Estimates for ideal, clean interfaces

hexagonal CdSe(10-10)/PbFCl-type BaHBr(001) was studied in ML-estimated r2SCAN+rVV10, where its work of separation equals 0.4 J/m².
Within ML-estimated r2SCAN+rVV10, bcc Nb(100)/tetragonal Cu2ZnSiTe4(110) (remark: this method failed a lab check: work of separation) is found to have a work of separation of 2.9 J/m².
hexagonal Pt2B(0001)/hexagonal Ti5Si3(0001) was studied in ML-estimated r2SCAN+rVV10, where its work of separation equals 3.8 J/m².
Within ML-estimated r2SCAN+rVV10, hexagonal V2AlC(0001)/C49 ZrSi2(001) is found to have a work of separation of 4.3 J/m².
Within ML-estimated r2SCAN+rVV10, monoclinic As2S3(010)/cubic RbI(110) is found to have a work of separation of 0.2 J/m².
Within ML-estimated r2SCAN+rVV10, monoclinic Ta6S(10-1)/CsCl-type LiTl(110) is found to have a work of separation of 1.8 J/m².
CsCl-type YbPd(110)/orthorhombic Sc2Te3(001) was studied in ML-estimated r2SCAN+rVV10 (remark: this method failed a lab check: work of separation), where its work of separation equals 1.2 J/m².
bcc Nb(100)/fcc Pd(110) was studied in ML-estimated r2SCAN+rVV10, where its work of separation equals 4.9 J/m².
zircon-type YVO4(100)/cubic Ca3SnO(110) was studied in ML-estimated r2SCAN+rVV10, where its work of separation equals 1 J/m².
Pa-3 PdAs2(110) on Fd-3m ZnRh2O4(110) was studied in ML-estimated r2SCAN+rVV10 (remark: this method failed a lab check: work of separation), where its work of separation equals 2.6 J/m².
Heusler Co2MnSn(110)/rhombohedral NaRhO2(10-14) was studied in ML-estimated r2SCAN+rVV10 (remark: this method failed a lab check: work of separation), where its work of separation equals 2.4 J/m².
Within ML-estimated r2SCAN+rVV10, P63/mmc Er(0001) on Fm-3m Rb2TeCl6(111) (remark: this method failed a lab check: work of separation) is found to have a work of separation of 2.3 J/m².